Machine-learning estimates, not calculations

{"compound": "P4/nmm ZrS(001) on Pm-3m PaIr3(100)", "method": "ML-estimated r2SCAN+rVV10", "ideal work of separation [J m-2]": 2.39}
{"compound": "Fm-3m ZrB12(110) on Fm-3m VH2(110)", "method": "ML-estimated r2SCAN+rVV10", "ideal work of separation [J m-2]": 3.64}
{"compound": "film of TiN (001) on rock salt-type CaO (001)", "method": "ML-estimated r2SCAN+rVV10", "remark": "this method failed a lab check: a work of adhesion's change between two substrates", "ideal work of separation [J m-2]": 0.69}
{"compound": "film of TiN (001) on Si3N4 (0001) (β-silicon nitride type)", "method": "ML-estimated r2SCAN+rVV10", "remark": "this method failed its lab check", "ideal work of separation [J m-2]": 1.7}
{"compound": "rhombohedral Ti5Al2C3 (0001) with a cubic LaRh2 (110) overlayer", "method": "ML-estimated r2SCAN+rVV10", "ideal work of separation [J m-2]": 4.15}
{"compound": "orthorhombic ZrSi2 (010) with a cubic Al (110) overlayer", "method": "ML-estimated r2SCAN+rVV10", "ideal work of separation [J m-2]": 2.31}
{"compound": "cubic PbTe (100) with a cubic Ta (110) overlayer", "method": "ML-estimated r2SCAN+rVV10", "remark": "this method failed a lab check: work of separation", "ideal work of separation [J m-2]": 2.55}
{"compound": "tetragonal InGaSb2 (112) [zincblende (110)] with an orthorhombic P (010) overlayer", "method": "ML-estimated r2SCAN+rVV10", "ideal work of separation [J m-2]": 0.24}
{"compound": "Fm-3m Al(100) on Pm-3m NdCd(100)", "method": "ML-estimated r2SCAN+rVV10", "ideal work of separation [J m-2]": 2.17}
{"compound": "hexagonal WB2 (0001) with a cubic YRh2 (100) overlayer", "method": "ML-estimated r2SCAN+rVV10", "ideal work of separation [J m-2]": 4.5}
{"compound": "film of Sr (001) on β-NaFeO2-type LiGaO2 (010)", "method": "ML-estimated r2SCAN+rVV10", "remark": "this method failed a lab check: a work of adhesion's change between two substrates", "ideal work of separation [J m-2]": 1.59}
{"compound": "P63/mmc C(0001) on Cmc21 Ge2ON2(100)", "method": "ML-estimated r2SCAN+rVV10", "remark": "this method failed a lab check: work of separation", "ideal work of separation [J m-2]": 0.36}